Ag2MgS4Si (I-42m) was studied in ML-DFT (r2SCAN), where its electronic permittivity by r2SCAN equals 5.27.
Within ML-r2SCAN on a learned potential's paths, Ru_i diffusion in La6Sm3Ga3Ru4 intermetallic (Amm2) (path: the easiest) is found to have a migration barrier of 0.72 eV.
Within an ML model of a learned potential, melt-quenched amorphous GaSbSe (atomic ratio Ga:Sb:Se = 22:16:62) is found to have a density of 4.93 g/cm³.
Within ML-DFT (r2SCAN), slawsonite (Al2O8Si2Sr) is found to have a mean lattice thermal conductivity with one isotope of each element at 300 K by the Boltzmann equation in r2SCAN of 4.0 W/(m K).
Within ML-DFT (r2SCAN), a dilute Se solute in V (P6/mmm) is found to have a heat of solution from its element of -1.12 eV.
La8Ag3PRh4 (P21) was studied in ML-DFT (r2SCAN), where its plasma frequency equals 1.69 eV.
Within ML-r2SCAN+U, the (010) face of bismuth copper cobalt oxide (Bi2CuCoO6) (Cm) is found to have a surface energy of 0.90 J/m².
Within ML-r2SCAN+rVV10, a Ti (0001) contact to ML PdSe2 is found to have a unrelaxed work of separation of 5.81 J/m².
AgGa6LaZn2Zr2 (P4/nmm) was studied in ML-DFT (r2SCAN), where its bulk modulus equals 92 GPa.
The (102) face of C10H20O2 (P2_1) was studied in ML-DFT (r2SCAN), where its ionization potential equals 5.82 eV.
Sc_i diffusion in scandium gallium oxide (Sc3GaO4) (P2_1/m) (path: the easiest) was studied in ML-r2SCAN on a learned potential's paths, where its migration barrier equals 1.91 eV.
Within ML-hybrid DFT (HSE06), sodium gallium iron oxide (Na34Ga5Fe5O32) (P6_3/mmc) is found to have an estimated band gap of 2.90 eV.
The (101) face of magnesium chromium oxide (MgCrO4) (Pnma) (from the bulk band edges) was studied in ML-DFT (r2SCAN), where its ionization potential equals 8.33 eV.
MnAl3W3Au3 (P21/m) was studied in ML-DFT (r2SCAN), where its estimated band gap equals 0.00 eV.
Within ML-DFT (r2SCAN), Al2Cu2Er2S6Se (Cm) is found to have a mean linear thermal expansion at 300 K of 8.9 ppm/K.
P63/mmc Co(0001) on P63mc AlN(11-20) was studied in ML-r2SCAN+rVV10 with HSE06 band edges (remark: this method failed a lab check), where its electron barrier equals 2.85 eV.
Within ML-DFT (r2SCAN), SiO2/HfO2 (amorphous, oxide dipole layer with Ga/Ti = 75/25) (remark: a learned potential made the glass; this method failed a lab check; the HfO2 is largely crystalline) is found to have a threshold shift of 0.108 V.
an Al (100) contact to ML ZrS3 was studied in ML-r2SCAN+rVV10 with HSE06 band edges (remark: this method failed a lab check), where its electron barrier equals 0.11 eV.
Within ML-hybrid DFT (HSE06), HfAl2Cr5CuSe13 (P21/m) is found to have an energy of formation of -0.95 eV per atom.
Within ML-hybrid DFT (HSE06), ZnReO3 (R32) is found to have an estimated band gap of 2.45 eV.
mercury cadmium telluride (Hg3CdTe4) (Pmn2_1) was studied in ML-DFT-PBEsol, where its energy of formation equals -0.15 eV per atom.
the interface of Mg0.4375Cd0.5625S with Al0.6875Ga0.3125As0.75P0.25 (substrate: InP(110)) was studied in ML-HSE06 with spin–orbit coupling (remark: this method failed a lab check), where its hole barrier from the first layer into the second equals -1.62 eV.
Within ML-HSE06 with spin–orbit coupling, the interface of Al0.5625Ga0.4375As0.625P0.375 with In0.0625Al0.3125Ga0.625As (substrate: InP(001)) (remark: this method failed a lab check) is found to have a hole barrier from the first layer into the second of -0.19 eV.
Within ML-r2SCAN+rVV10, amorphous Ge14Sb10Te76 (remark: a learned potential made the glass) is found to have a density of 5.62 g/cm³.